Estimated by a model fitted to DFT

rock-salt MgO, I substituting for O with the Al_Mg substitutional defect as its nearest neighbour
functional: ML-predicted HSE06
binding energy with the Fermi level at the valence band's top: -0.8 eV

Si, pair made of an interstitial vanadium atom and an interstitial Cl atom
functional: surrogate HSE
E_b for neutral pair from neutral constituents (energy cost of separating the pair): 1.41 eV

4H-SiC, complex of the O_C substitutional defect and Ni occupying one C site at nearest-neighbour separation
functional: estimated HSE06
charge-conserving binding energy for Ni_C(-1) + O_C(+2) → Ni_C–O_C(+1): 1.59 eV

monoclinic ZrO2, extra Cu atom between lattice sites next to a single C atom replacing O
functional: ML-HSE06
neutral-state association energy: 3.27 eV

β-Ga2O3, nearest-neighbor pair of a Co_i interstitial and sulfur substituting for oxygen
functional: surrogate HSE06
charge-conserving binding energy for S_O(0) + Co_i(+1) → S_O–Co_i(+1): -0.05 eV

crystalline InGaZnO4, with Ga and Zn ordered in rows, nearest-neighbour pair of a single H interstitial and the Ga_Zn substitutional defect
functional: surrogate HSE06
binding energy (positive if they attract) (Fermi level at mid-gap): -0.49 eV

α-quartz SiO2, first-neighbour pair formed by a single Li interstitial and the Al-on-Si substitution
functional: surrogate HSE06
binding energy of the complex formed via Al_Si(-1) + Li_i(+1) → Al_Si–Li_i(0): 1.28 eV

tetragonal SrTiO3, interstitial Cr next to interstitial Cu
functional: ML-estimated HSE06
binding energy for Cr_i(0) + Cu_i(+1) → Cr_i–Cu_i(+1): 0.26 eV

α-Ge, C on Ge's site next to Zn on Ge's site
functional: ML-estimated HSE06
binding energy of the -2 complex: 0.4 eV

α-Al2O3, vacancy of O next to interstitial Cu
functional: ML-HSE06
binding energy for v_O(0) + Cu_i(+1) → v_O–Cu_i(+1): 1.93 eV

monoclinic HfO2 [P21/c], tantalum substituting for hafnium beside a niobium atom occupying a hafnium site
functional: ML-predicted HSE06
reaction energy gain for Nb_Hf(0) + Ta_Hf(+1) → Nb_Hf–Ta_Hf(+1): 0.06 eV

diamond, Al_C-Ba_C pair
functional: ML-HSE06
pair binding energy (Al_C(+1) + Ba_C(+2) → Al_C–Ba_C(+3)): 4.53 eV